Estimated by a model fitted to DFT

P63/mmc NiSb(10-11) on Pm-3m HfRu(110) by ML-r2SCAN+rVV10 → work of separation per unit area 3.12 J/m^2
Fm-3m LaMg3(111) on P-3m1 PtTe2(0001) by ML-r2SCAN+rVV10 → work of separation per unit area 1.53 J/m^2
R-3m Bi4Se3(0001) on P6/mmm ThNi2(0001) by ML-r2SCAN+rVV10 → work of separation per unit area 2.5 J/m^2
Cmcm VB(010) on P42/mnm CoF2(101) by ML-r2SCAN+rVV10 (remark: this method failed a lab check: work of separation) → work of separation per unit area 2.66 J/m^2
fluorite CaF2(110) with a pyrochlore La2Zr2O7(110) overlayer by ML-r2SCAN+rVV10 → work of separation per unit area 1.05 J/m^2
Cu(111)–S-terminated Ti2SC(0001) interface by ML-r2SCAN+rVV10 (remark: this method has passed no lab check, and failed one on pairs that react) → interface separation energy 1.82 J/m^2
orthorhombic Ni3B(001) with a β-Ta2N(10-10) overlayer by ML-r2SCAN+rVV10 → work of separation per unit area 4.51 J/m^2
Pa-3 PdSb2(110) on Fd-3m LuIr2(110) by ML-r2SCAN+rVV10 → work of separation per unit area 3.14 J/m^2
orthorhombic Sb2Se3(101) with an orthorhombic RuB2(110) overlayer by ML-r2SCAN+rVV10 (remark: this method failed a lab check: work of separation) → work of separation per unit area 1.46 J/m^2
Ca(001)–RuO2(110) interface by ML-r2SCAN+rVV10 (remark: this method has passed no lab check, and failed one on pairs that react) → interface separation energy 3.65 J/m^2
orthorhombic AgCuS(001) with an orthorhombic YGe(010) overlayer by ML-r2SCAN+rVV10 (remark: this method failed a lab check: work of separation) → work of separation per unit area 2.1 J/m^2
AlB2-type YSi2(10-10) with a rutile RuO2(100) overlayer by ML-r2SCAN+rVV10 → work of separation per unit area 3.93 J/m^2
Na(110)–C49-type TiSi2(010) interface by ML-r2SCAN+rVV10 (remark: this method has passed no lab check, and failed one on pairs that react) → interface separation energy 1.21 J/m^2
tetragonal CuInS2(110) with a tetragonal BaO2(001) overlayer by ML-r2SCAN+rVV10 → work of separation per unit area 0.57 J/m^2
orthorhombic Sr2Si(010) with a rhombohedral NaTmS2(10-14) overlayer by ML-r2SCAN+rVV10 → work of separation per unit area 1.02 J/m^2
Pnma Na2S5(011) on F-43m ZnS(110) by ML-r2SCAN+rVV10 → work of separation per unit area 0.23 J/m^2
Fddd TiSi2(111) on Cmc21 MoP2(010) by ML-r2SCAN+rVV10 → work of separation per unit area 1.78 J/m^2
rhombohedral KHoS2(10-11) with a bcc Mo(111) overlayer by ML-r2SCAN+rVV10 (remark: this method failed a lab check: work of separation) → work of separation per unit area 1.5 J/m^2
L12 ScRh3(111) with a hexagonal Sm(0001) overlayer by ML-r2SCAN+rVV10 → work of separation per unit area 3.62 J/m^2
cubic InP(100) with an orthorhombic CrB(010) overlayer by ML-r2SCAN+rVV10 (remark: this method failed a lab check: work of separation) → work of separation per unit area 3.29 J/m^2
R-3m PdCoO2(01-12) on P-3m1 Ac2O3(01-11) by ML-r2SCAN+rVV10 (remark: this method failed a lab check: work of separation) → work of separation per unit area 1.7 J/m^2
P-6m2 TaN(11-20) on Fm-3m LaS(100) by ML-r2SCAN+rVV10 → work of separation per unit area 2.16 J/m^2
cubic PbSe(100) with a cubic PtAl(100) overlayer by ML-r2SCAN+rVV10 (remark: this method failed a lab check: work of separation) → work of separation per unit area 1.07 J/m^2
rhombohedral Al2O3(0001) with a cubic CdTe(111)B overlayer by ML-r2SCAN+rVV10 → work of separation per unit area 0.74 J/m^2
zinc-blende AlSb(110) with a hexagonal TiSe(10-10) overlayer by ML-r2SCAN+rVV10 (remark: this method failed a lab check: work of separation) → work of separation per unit area 0.58 J/m^2
Ru(0001) on VN(110) (rock salt structure) by ML-r2SCAN+rVV10 (remark: this method has passed no lab check, and failed one on pairs that react) → interface separation energy 4.28 J/m^2
P4/mmm FePt(001) on Fm-3m PbS(100) by ML-r2SCAN+rVV10 (remark: this method failed a lab check: work of separation) → work of separation per unit area 2.26 J/m^2
Pm-3m SrTl(110) on R-3m RbDyO2(10-11) by ML-r2SCAN+rVV10 (remark: this method failed a lab check: work of separation) → work of separation per unit area 0.97 J/m^2
CsCl-type NdCd(111) with a cubic LaCd(111) overlayer by ML-r2SCAN+rVV10 → work of separation per unit area 2.46 J/m^2
trigonal SrZn2As2(10-11) with a cubic RuAl(100) overlayer by ML-r2SCAN+rVV10 (remark: this method failed a lab check: work of separation) → work of separation per unit area 2.96 J/m^2
Pm-3m LuMg(110) on Cmcm Pd3S(001) by ML-r2SCAN+rVV10 → work of separation per unit area 3.71 J/m^2
tetragonal Sm2O2Te(101) with a tetragonal Hf2Si(101) overlayer by ML-r2SCAN+rVV10 (remark: this method failed a lab check: work of separation) → work of separation per unit area 1.75 J/m^2